# Approximate values from a learned model

crystal; symmetry; system; theory; remark; result
a-In2O3-SnO2-MgO-Ga2O3 (molar ratio 60.2:27.6:9.8:2.4); -; -; ML-r2SCAN+rVV10; a learned potential made the glass; ΔE_form -1.84 eV per atom
Ni2In3 in contact with Si(111); -; -; ML-r2SCAN with HSE06 band edges; this method failed a lab check; Schottky barrier Φn 0.58 eV
FeCl3N2; P4/nmm, No. 129; (001) facet; ML-r2SCAN; -; r2SCAN-calculated adsorption energy E_ads for CH3 1.26 eV
Ru(0001) on MoB2(01−12) (rhombohedral MoB2 structure); -; -; ML-r2SCAN+rVV10; this method failed a lab check; separation work 4.29 J/m2